Estimates for ideal, clean interfaces

According to estimated r2SCAN+rVV10, NiSi(011) deposited on Li2ZrF6(10-11) (remark: this method failed a lab check: work of separation) has a work of separation of 0.3 J/m².
At the estimated r2SCAN+rVV10 level, MnGa(001) deposited on ScSb(100) shows a work of separation of 2.1 J/m².
At the estimated r2SCAN+rVV10 level, YOF(0001) deposited on SiC(110) (F-43m) shows a work of separation of 1.1 J/m².
At the estimated r2SCAN+rVV10 level, V3B4(001) deposited on InGaSb2(001) [zincblende (100)] (remark: this method failed a lab check: work of separation) shows a work of separation of 2.7 J/m².
At the estimated r2SCAN+rVV10 level, Ta2N(0001) deposited on PrHg(111) shows a work of separation of 3 J/m².
At the estimated r2SCAN+rVV10 level, P42/mnm GeO2(100) on Pbcn Rh2S3(001) shows a work of separation of 0.6 J/m².
At the estimated r2SCAN+rVV10 level, TaP(001) deposited on Zr2InN(0001) shows a work of separation of 4.4 J/m².
According to estimated r2SCAN+rVV10, AlAs(110) deposited on ZnGeAs2(101) has a work of separation of 0.9 J/m².